ML estimates for known or invented materials:

Compound; Functional; Remark; Predicted optical gap E_opt from Tauc extrapolation [eV]
amorphous SiO2–CaO (95 mol% SiO2, 5 mol% CaO); ML-r2SCAN with HSE06's shift; "a learned potential made the glass; this method failed a lab check"; 7.51
amorphous Al2O3–Y2O3–ZrO2 (53.2 mol% Al2O3, 27 mol% Y2O3, 19.8 mol% ZrO2); ML-r2SCAN with HSE06's shift; "a learned potential made the glass; this method failed a lab check"; 5.66
amorphous Si87Al9Sr4 oxide; ML-r2SCAN with HSE06's shift; "a learned potential made the glass; this method failed a lab check"; 7.25
amorphous Ga19Ge3Se78 (at.%); ML-r2SCAN with HSE06's shift; "a learned potential made the glass; this method failed a lab check"; 1.37
amorphous Ge34P12Si35Te19; ML-r2SCAN with HSE06's shift; "a learned potential made the glass; this method failed a lab check"; 0.61
amorphous Ta0.95Ga0.05ON0.96; ML-r2SCAN with HSE06's shift; "a learned potential made the glass; this method failed a lab check"; 3.19
a-HfAlON (24.1 at.% Hf, 14.2 at.% Al, 46.3 at.% O and 15.4 at.% N); ML-r2SCAN with HSE06's shift; "a learned potential made the glass; this method failed a lab check"; 4.03
amorphous Nb69Al31 oxide; ML-r2SCAN with HSE06's shift; "a learned potential made the glass; this method failed a lab check"; 4.29